Estimates, from a fitted model

Columns: ML-estimated band gap energy [electronvolts]; ML-estimated Debye characteristic temperature [kelvins]
Zn0.43Hg0.57Te (Pna2_1) | 0.63 160
CoTa0.48Nb1.52O6 | 2.5 480
Li2HfWS6 | 1.7 260
HfTe0.4O1.6 | 2.2 320
Cs0.8AlTl0.2H4O2F4 | 6.7 280
Cs6Hg2TeO8 | 2.7 150
HfLa2Se5 (Pnma) | 1.1 240
Zn0.9Cu0.1SeO3 | 3.4 320
InMn2Se5Sm | 1.3 220
CsBiTe2 | 0.54 150
MoPdSe4 | 0.9 180
Cs2S3Te (Pnma) | 2.4 130
Rb5Li5.94Cs0.06B11O22 | 6.5 360
Sr3Gd2(PSe4)4 | 2.1 200
TaCrS4 | 0.76 270
NaInS1.83Se0.17 (R-3m) | 2.8 290